{"compound": "Ta4Au3", "space_group": "C2/m", "method": "ML-r²SCAN", "absorptive part of the interband relative permittivity at 0.5 eV": 66}
{"compound": "NbC2H6TeF5", "space_group": "Cmc21", "method": "ML-r²SCAN with spin–orbit coupling", "SOC-induced valence-band spin splitting [meV]": 2.90}
{"compound": "Ba3NiZn2", "space_group": "Pnma", "method": "ML-r²SCAN+rVV10", "μ0M [T]": 0.015}
{"compound": "ScAuAl", "space_group": "P-62m", "method": "ML-r²SCAN", "R(450 nm) [%]": 50.1}
{"compound": "ScCoIr2C", "space_group": "P4/mmm", "method": "ML-r²SCAN", "ħω_p,min [eV]": 2.19}
{"compound": "Li5Ga2Cu10Bi3F40", "space_group": "P1", "method": "ML-r²SCAN shifted to the HSE06 gap", "static refractive index n(0)": 1.568}
{"compound": "Rb2TlCeCl6", "space_group": "R3", "method": "ML-r²SCAN+rVV10 shifted to the HSE06 gap", "ideal solar cell efficiency for a 0.5 μm thick absorber with direct absorption only [%]": 0.0}
{"compound": "Li3Sc3SnTe8", "space_group": "R-3m", "method": "ML-r²SCAN", "bulk modulus [GPa]": 33}
{"compound": "Hg0.125Mg0.875Se0.625Te0.375/GaAs0.3125Sb0.6875 on In0.375Al0.625As(001)", "method": "ML-HSE06 with spin–orbit coupling", "predicted bandgap of the first layer [eV]": 2.05}
{"compound": "Hf4GeSiC2", "space_group": "P-6m2", "method": "ML-r²SCAN", "R(550 nm) [%]": 49.6}
{"compound": "SrPtAl", "space_group": "P4/nmm", "method": "ML-r²SCAN", "T_lum (film thickness 10 nm) [%]": 35.0}
{"compound": "Zr3RhPt2ZnMn2", "space_group": "C2", "method": "ML-r²SCAN", "absorptive part of the interband relative permittivity at 3 eV": 15.6}